To the reader: each result here is what a machine-learned model estimates the named functional would give, not a calculation or measurement. Some random noise has been added.

Method: ML-estimated r2SCAN; property: relaxed work of separation; structure: Bi(0001) bonded to Al-ended V2AlC(0001) (211 MAX structure) with B at 9.6 atoms per nm² in between (remark: not checked against measurements); value: about 0.0 J/m².
For Na at an interstitial site paired with Te occupying one Ge site at nearest-neighbour distance in Ge (remark: all defects neutral), the defect-pair binding energy at the ML-estimated HSE06 level of theory is 0.14 eV.
In this work, the neutral complex binding energy for a single Pd atom replacing Si and the Fe_i defect on neighbouring sites in SiGe at the ML-estimated HSE06 level is 1.9 eV.
What does ML-estimated r2SCAN give for the work of separation (relaxed, with the impurity staying on whichever surface gives the lower energy) of a layer of Cd(0001) on a substrate of ZrO2(101) (tetragonal zirconia structure) with 4.4 Mn atoms per square nanometre sandwiched between them (remark: not checked against measurements)? about 0.82 J/m².
Note that the ML-estimated HSE06 neutral complex binding energy for the Ta_i defect directly beside B substituting for Ge in SiGe, ordered as zinc blende (the real alloy is random) is 1.4 eV.
For a system consisting of the O_i defect located at the SiGe(001)/YAs (rock salt) boundary (remark: an idealized interface), the ML-estimated r2SCAN bulk-to-interface transfer energy (dopant energy at the best interface site minus that in the semiconductor) is -1.2 eV.
ML-estimated r2SCAN puts the segregation energy (final minus initial energy as the dopant leaves the semiconductor interior for the best interface site) for the TaSi2 (CrSi2 type)/Ge(111) heterointerface hosting an interstitial Cu atom (remark: an idealized interface) at -1.33 eV.
